Estimated by a model fitted to DFT

surrogate HSE run on 4H-SiC [P63mc], Ge on Si's site next to interstitial vanadium (V, which isn't a vacancy) (remark: shallow levels aren't counted) finished: (3+/2+) thermodynamic transition level above the valence band edge = 0.55 eV
ML-HSE run on monoclinic HfO2 [P21/c], Y on Hf's site next to a vacancy of Hf (remark: shallow levels aren't counted) finished: (0/−) thermodynamic transition level above the valence band edge = 1.11 eV
surrogate HSE run on β-trisilicon tetranitride, Na–Sn defect pair (Na_Si–Sn_Si) (remark: shallow levels aren't counted) finished: (−/2−) thermodynamic transition level above the valence band edge = 2.28 eV
estimated HSE run on θ-aluminum(III) oxide, F–Ni defect pair (F_O–Ni_Al) (remark: shallow levels aren't counted) finished: (−/2−) thermodynamic transition level above the valence band edge = 6.55 eV
estimated HSE run on hexagonal gallium mononitride, Mo–Li defect pair (Mo_Ga–Li_i) (remark: shallow levels aren't counted) finished: (+/0) thermodynamic transition level above the valence band edge = 3.03 eV
estimated HSE run on m-zirconium(IV) oxide, Si–vacancy defect pair (Si_O–V_Zr) (remark: shallow levels aren't counted) finished: (−/2−) thermodynamic transition level above the valence band edge = 3.56 eV